The following values are all machine-learning estimates of the named functional's results, rather than calculations or measurements. Some random noise has been added.

Q: What is the surrogate HSE06 neutral binding energy (referenced to the two isolated neutral defects, positive if pairing is favoured) for the 1NN complex of a single B interstitial with Ag at an interstitial site in SiGe, ordered as zinc blende (the real alloy is random)? A: 0.9 eV.
Turning to Sc at an interstitial site with Ge at a site normally held by Si as its nearest neighbour in Si, the surrogate HSE06 binding energy (drop in energy from two distant neutral defects to one neutral pair) amounts to -0.1 eV.
At the surrogate r2SCAN level, the relaxed film-substrate work of separation for Ag(111) bonded to W2C(101) (ζ-Fe2N structure) with 8.2e14 H atoms per square centimetre in between (remark: not checked against measurements) is 1.3 J/m².
The surrogate r2SCAN functional places the dopant segregation energy for the Ir/Si(111) interface with substitutional Sb (remark: an idealized interface) at about -1.05 eV.
Applied to the Cr_i defect bound to the C3V complex in germanium, surrogate HSE06 gives the interstitial trapping energy (energy before capture minus energy after, neutral charge states throughout) as 4.3 eV.
The table lists the surrogate HSE06 pair binding energy (energy of the isolated neutral defects minus that of the neutral pair) for a complex of one B atom adsorbed on the sheet and one Be atom in place of a host W atom at nearest-neighbour separation in monolayer WSe2 as about 2.9 eV.
The surrogate HSE06 result for the pair stabilization energy (energy saved by combining two neutral defects into a neutral complex) of the nearest-neighbour pair of the W_i defect and the Ti-on-Si substitution in Si is 1.6 eV.
For a single C atom replacing Si in the interfacial region of VN (rock salt)/Si(111) (remark: an idealized interface), the segregation energy (best interface site versus semiconductor bulk, negative values favour pile-up) expected from surrogate r2SCAN is -0.50 eV.
According to surrogate r2SCAN, the separation energy per unit area (after relaxation, impurity kept on the side that minimizes the energy) for the Pb(001)/RhSi(110) (FeSi structure) boundary decorated with 0.38 ML of P (remark: not checked against measurements) equals 0.5 J/m².
